ML estimates for known or invented materials (not simulated directly)

Calculations on a K_Ba center in BaMg5As4 (P-3m1) with ML-r2SCAN with HSE06 band edges (remark: further charges may be stable) yield an Ec − ε(0/-) of 1.4 eV.

With ML-hybrid DFT (HSE06), we obtain for a F_i center in BaInF5 (C2/c) (remark: further charges may be stable) an Ec − ε(0/-) of 5.0 eV.

Calculations on an Al_Si center in K2SiSe3 (Cc) with ML-r2SCAN with HSE06 band edges (remark: further charges may be stable) yield an Ec − ε(0/-) of 2.2 eV.

With ML-r2SCAN with HSE06 band edges, we obtain for a V_Cu center in SrCuYSe2S (Cmcm) (remark: further charges may be stable) an Ec − ε(0/-) of 1.9 eV.

With ML-r2SCAN with HSE06 band edges, we obtain for a W_Ta center in Mg2TaN3 (C2/m) (remark: further charges may be stable) an Ec − ε(0/-) of 0.0 eV.

Calculations on Au on Be's site in BeCdSn2As4 (I-4) with ML-hybrid DFT (HSE06) (remark: further charges may be stable) yield an Ec − ε(0/-) of 0.6 eV.

Calculations on a C_O center in InPO4 (Cmcm) with ML-r2SCAN with HSE06 band edges (remark: further charges may be stable) yield an Ec − ε(0/-) of 1.4 eV.

Calculations on Br vacancy in SrAu2Br8 (P21/c) with ML-hybrid DFT (HSE06) (remark: further charges may be stable) yield an Ec − ε(0/-) of 0.3 eV.

Calculations on a Hg_Lu center in LuHgO2(SeO3)2 (P21/c) with ML-DD-RSH-CAM (remark: further charges may be stable) yield an Ec − ε(0/-) of 3.3 eV.

Calculations on a N_S center in Li2CdSnS4 (I-42m) with ML-DD-RSH-CAM (remark: further charges may be stable) yield an Ec − ε(0/-) of 1.9 eV.

Calculations on a C_S center in Cd3Se2S (Cc) with ML-r2SCAN+rVV10 with HSE06 band edges (remark: further charges may be stable) yield an Ec − ε(0/-) of 0.7 eV.

With ML-DD-RSH-CAM, we obtain for Sr on F's site in Ba3SrF8 (I4/mmm) (remark: further charges may be stable) an Ec − ε(0/-) of 1.4 eV.

Calculations on N on O's site in Ba2ZnGe2O7 (P-421m) with ML-DD-RSH-CAM (remark: further charges may be stable) yield an Ec − ε(0/-) of 3.4 eV.

Calculations on Si on Hg's site in Cu2HgSiSe4 (Pmn21) with ML-hybrid DFT (HSE06) (remark: further charges may be stable) yield an Ec − ε(0/-) of 0.0 eV.

Calculations on an Al_Zr center in ordered Hf0.75Zr0.25O2 (P1) with ML-hybrid DFT (HSE06) (remark: further charges may be stable) yield an Ec − ε(0/-) of 4.7 eV.

Calculations on a Fe_In center in ordered In0.25Al0.75Sb (P-43m) with ML-r2SCAN+rVV10 with HSE06 band edges (remark: further charges may be stable) yield an Ec − ε(0/-) of 1.1 eV.

With ML-r2SCAN+rVV10 with HSE06 band edges, we obtain for P on K's site in K2SmCrP2S8 (P21) (remark: further charges may be stable; 4f levels left out) an Ec − ε(0/-) of 0.8 eV.

Calculations on a C_Sb center in ZnSb (Pbca) with ML-hybrid DFT (HSE06) (remark: further charges may be stable) yield an Ec − ε(0/-) of 0.6 eV.

With ML-hybrid DFT (HSE06), we obtain for an Al_Pa center in Sr2BiPaTe6 (I4/m) (remark: further charges may be stable) an Ec − ε(0/-) of 1.4 eV.

Calculations on a Li_Mg center in chalcopyrite MgSnP2 with ML-hybrid DFT (HSE06) (remark: further charges may be stable) yield an Ec − ε(0/-) of 2.0 eV.

With ML-hybrid DFT (HSE06), we obtain for Nb on Bi's site in BiNbO4 (Pbcn) (remark: further charges may be stable) an Ec − ε(0/-) of 0.4 eV.

With ML-r2SCAN with HSE06 band edges, we obtain for Si on B's site in MgBeGeB5 (Cmce) (remark: further charges may be stable) an Ec − ε(0/-) of 0.2 eV.

With ML-r2SCAN+rVV10 with HSE06 band edges, we obtain for N on Se's site in Au2CdSiTe2Se2 (Fmm2) (remark: further charges may be stable) an Ec − ε(0/-) of 0.8 eV.

With ML-r2SCAN with HSE06 band edges, we obtain for a V_I center in CaI2 (Fm-3m) (remark: further charges may be stable) an Ec − ε(0/-) of 0.6 eV.

With ML-hybrid DFT (HSE06), we obtain for a V_Te center in CaGa2Te4 (I-4) (remark: further charges may be stable) an Ec − ε(0/-) of 0.8 eV.

With ML-r2SCAN+rVV10 with HSE06 band edges, we obtain for Ti on W's site in W2O5 (C2/m) (remark: further charges may be stable) an Ec − ε(0/-) of 0.7 eV.

Calculations on As on Te's site in InTe (R3m) with ML-DD-RSH-CAM (remark: further charges may be stable) yield an Ec − ε(0/-) of 1.1 eV.

With ML-hybrid DFT (HSE06), we obtain for Sb vacancy in Li3Mg5GeSb3 (R3m) (remark: further charges may be stable) an Ec − ε(0/-) of 0.1 eV.

Calculations on Cs vacancy in Cs2BaTiS5 (P21) with ML-hybrid DFT (HSE06) (remark: further charges may be stable) yield an Ec − ε(0/-) of 1.8 eV.

With ML-r2SCAN with HSE06 band edges, we obtain for a C_S center in ordered CuInSe0.5S1.5 (C2) (remark: further charges may be stable) an Ec − ε(0/-) of 0.6 eV.

Calculations on Ta on Ga's site in GaTaO4 (I41md) with ML-DD-RSH-CAM (remark: further charges may be stable) yield an Ec − ε(0/-) of 0.6 eV.

Calculations on a Cl_O center in Y2W3O12 (Pbcn) with ML-hybrid DFT (HSE06) (remark: further charges may be stable) yield an Ec − ε(0/-) of 0.7 eV.